Surrogate-model predictions

We ran surrogate r2SCAN+rVV10 on I4/mmm Pt2Si(100) on Fm-3m ThN(111) and found that its ideal work of separation (W_sep) is 3.8 J/m^2.
We ran surrogate r2SCAN+rVV10 on the Te4O9(0001)/SnS2(0001) interface and found that its ideal work of separation (W_sep) is 0.2 J/m^2.
When the Cu2SnTe3(101)/Sn(101) interface is calculated with surrogate r2SCAN+rVV10, the ideal work of separation (W_sep) is 0.7 J/m^2.
We ran surrogate r2SCAN+rVV10 on Pm-3m TbHg(110) on I41/a SrMoO4(001) (remark: this method failed a lab check: work of separation) and found that its ideal work of separation (W_sep) is 1.4 J/m^2.